formula  symmetry  functional  electron density of states mass [m_e]
TlMnSe2O7  C2  ML-r2SCAN+U  3.6
Ba5Nd2Al2SiO13  P63/mmc  ML-r²SCAN  0.81
Ag2SCl4  I4/m  ML-r2SCAN+rVV10  3.3
Co7(HPO4)4(PO4)2  P-1  ML-r2SCAN+U  19.2
FeNi2Ge4O12  Pm  ML-r2SCAN+U  6.9
CsAg2Br3  Immm  ML-r2SCAN+rVV10  0.32
Na2Li3CuO4  C2/m  ML-r²SCAN  3.4
RaEuCu2S2F2  P4mm  ML-r²SCAN  0.36
C28H40ZnO2As2  P-1  ML-r2SCAN+rVV10  6.4
NaLiAg2I4  I-4  ML-r2SCAN+rVV10  0.30
Pb3Po2At2  C2/m  ML-r2SCAN+rVV10  0.260
C16H18Cs2N4O12V2  P-1  ML-r2SCAN+rVV10  7.6
Al12H22N2O3S  Pc  ML-r2SCAN+rVV10  1.10
Rb2Ca2ThGa2S8  P2/m  ML-r2SCAN+rVV10  0.88
Tl22H32MnN12O10  P-1  ML-r2SCAN+rVV10  0.69
Mg2As2O7  P21/c  ML-r2SCAN+U  0.45
TlMo2S2F7  P-1  ML-r2SCAN+U+rVV10  8.6
K6Ba2CaF21  C2/m  ML-r²SCAN  13.7
BaAs2S4  Cc  ML-r2SCAN+rVV10  2.34
Ag2CdGeSe3S  Cm  ML-r2SCAN+rVV10  0.096
C32H22F2N6MnS4  P-1  ML-r2SCAN+rVV10  5.7
Ag7SbS6  Pc  ML-r²SCAN  0.196
ordered MgSe0.75S0.25  P-43m  ML-r²SCAN  0.232
Cs9SrAm3B5O7F24  Cmc21  ML-r²SCAN  14.9